The (0001) facet of LaY4Se5 [R-3m] was studied in ML-RPBE, where its RPBE-calculated oxygen adsorption energy ΔE_O* equals -2.34 eV.

Within ML-r²SCAN, the amorphous SiO2/HfO2 interface modified by an oxide layer of 75 at.% Ga and 25 at.% Lu on a cation basis (remark: a learned potential made the glass; this method failed a lab check; the HfO2 is largely crystalline) is found to have a V_th shift of 0.026 V.

Sr2Au2HfO5 [C2/m] was studied in ML-r²SCAN, where its formation enthalpy equals -2.42 eV atom⁻¹.

Within ML-r²SCAN+rVV10, ordered W1.5Mo0.5S7 [P3m1] is found to have an electron effective mass m* of 1.14 mₑ.

Within ML-r²SCAN, a crystalline W3Ag gate on a-HfO2 (remark: a learned potential made the glass; this method failed a lab check) is found to have an effective gate work function φ_m,eff of 4.03 eV.

Within ML-r²SCAN with HSE06's shift, amorphous SiO2-B2O3-Al2O3-TiO2 (17.7 mol% B2O3, 13.9 mol% TiO2 and 8.9 mol% Al2O3, balance SiO2) (remark: a learned potential made the glass; this method failed a lab check) is found to have an estimated optical band gap E_g from the Tauc plot of 4.77 eV.

A niobium substitutional on titanium (Nb_Ti) in CoTiO3 [P4mm] was studied in ML-DD-RSH-CAM (remark: further charges may be stable), where its ε(+/0) − E_v equals 3.20 eV.

a film of chalcopyrite AgInTe2(001) on tetragonal SnO2(100) was studied in ML-r²SCAN+rVV10 with HSE06 band edges, where its E_v(AgInTe2) - E_v(SnO2) equals 3.09 eV.